These calculated values have been blurred a little, so none is exact

monoclinic HfO2 [P21/c, no. 14], pair made of La on the Hf site and W on the Hf site
functional: approximate DFT-HSE06
binding energy (positive if they attract) (Fermi level at mid-gap): 0.89 eV

α-quartz SiO2, pair made of Sn on the Si site and an O vacancy
functional: approximate DFT-HSE06
remark: Sn_Si–v_O(+2) may not be converged
binding energy (positive if they attract) (Sn_Si(0) + v_O(+2) → Sn_Si–v_O(+2)): 0.63 eV

AlN (aluminum nitride), pair made of Ga on the Al site and a native N interstitial
functional: approximate DFT-HSE06
binding energy (positive if they attract) (Ga_Al(0) + N_i(-1) → Ga_Al–N_i(-1)): -0.27 eV

Si, pair made of Pt at a substitutional site and interstitial C
functional: approximate DFT-HSE06
remark: Pt_Si–C_i can rearrange into a lower defect
binding energy (positive if they attract) (Pt_Si(-1) + C_i(0) → Pt_Si–C_i(-1)): 2.02 eV

theta-Al2O3, pair made of N on the O site and N on the O site
functional: approximate DFT-HSE06
binding energy (positive if they attract) (N_O(-1) + N_O(-1) → N_O–N_O(-2)): -0.48 eV

GaN (gallium nitride), pair made of C on the N site and Ge on the Ga site
functional: approximate DFT-HSE06
binding energy (positive if they attract) (C_N(-1) + Ge_Ga(+1) → C_N–Ge_Ga(0)): 0.96 eV

4H-SiC [P63mc, no. 186], pair made of Ge on the Si site and S on the C site
functional: approximate DFT-HSE06
binding energy (positive if they attract) (Ge_Si(0) + S_C(+1) → Ge_Si–S_C(+1)): -0.96 eV